Mg5CdTe6 (C2/m), cadmium vacancy, in the growth that favours it most by ML-r2SCAN with HSE06 band edges (remark: further charges may be stable) → midgap formation energy 0.19 eV
RbCuTe (P2_13), cadmium on the copper site, in the growth that favours it most by ML-r2SCAN with HSE06 band edges (remark: further charges may be stable) → midgap formation energy 1.08 eV